Rough figures, taken from calculations and perturbed at random

compound & space group & system & theory & remark & result \\
\hline
monoclinic HfO2 & P21/c & S on O's site next to interstitial O & approximate HSE & S_O–O_i(+4) has rearranged away from the named sites & binding energy Eb (S_O⁴⁺ + O_i⁰ ⇌ (S_O–O_i)⁴⁺, energy released on pairing) 3.58 eV \\
wurtzite GaN & - & F–As complex (F_N–As_N) & approximate HSE & - & binding energy Eb (neutral pair from neutral constituents, energy released on pairing) 0.65 eV \\
corundum (Al2O3) & - & H–Zn complex (H_i–Zn_Al) & approximate HSE & - & binding energy Eb (Zn_Al⁺ + H_i⁺ ⇌ (Zn_Al–H_i)²⁺, energy released on pairing) 0.12 eV \\
4H-SiC & - & O–As complex (O_C–As_Si) & approximate HSE & - & binding energy Eb (EF at midgap, energy released on pairing) 1.09 eV \\